Estimates from a network trained on simulations for possibly hypothetical materials.

Crystal, Space group, System, Functional, Result
potassium yttrium actinium oxide (K4YAc3O8), "R-3m, rhombohedral", T = 300 K, ML-DFT (r2SCAN), isotopically pure lattice thermal conductivity 2.7 W/(m K)
calcium zinc selenide (Ca4ZnSe5), "P3m1, trigonal", T = 300 K, ML-r2SCAN+rVV10, isotopically pure lattice thermal conductivity 3.0 W/(m K)
lanthanum scandate (LaScO3), "C2, monoclinic", -, ML-DFT (r2SCAN), mean lattice thermal conductivity with one isotope of each element at 300 K by the Boltzmann equation in r2SCAN 3.2 W/(m K)
Rb2CuTaSe4, Fddd, temperature: 300, ML-r2SCAN+rVV10, mean lattice thermal conductivity with one isotope of each element at 300 K by the Boltzmann equation in r2SCAN 0.7 W/(m K)
SrZnSiO3F2, "P63/m, hexagonal", T = 300 K, ML-DFT (r2SCAN), isotopically pure lattice thermal conductivity 1.4 W/(m K)
Mo2WTe2Se4, "P3m1, trigonal", T = 300 K, ML-r2SCAN+rVV10, isotopically pure lattice thermal conductivity 28 W/(m K)
GePO4F, "Pnma, orthorhombic", -, ML-DFT (r2SCAN), mean lattice thermal conductivity with one isotope of each element at 300 K by the Boltzmann equation in r2SCAN 9 W/(m K)
cesium rubidium bismuth selenide (Cs2RbBiSe3), "P21/c, monoclinic", -, ML-r2SCAN+rVV10, mean lattice thermal conductivity with one isotope of each element at 300 K by the Boltzmann equation in r2SCAN 0.26 W/(m K)